Surrogate-model predictions

With surrogate r2SCAN+rVV10, we obtain for Ag(110) [Fm-3m] on top of PrCd(100) [Pm-3m] a work of separation per unit area of 2.1 J m⁻².
With surrogate r2SCAN+rVV10, we obtain for Cr2O3(01-12) [R-3c] on top of LaRhO3(110) [Pnma] a work of separation per unit area of 2.1 J m⁻².
With surrogate r2SCAN+rVV10, we obtain for TbTe(100) [Fm-3m] on top of FeRh(110) [Pm-3m] a work of separation per unit area of 2 J m⁻².
Calculations on RuAl2(001) [Fddd] on top of BaSiO3(001) [P212121] with surrogate r2SCAN+rVV10 yield a work of separation per unit area of 1 J m⁻².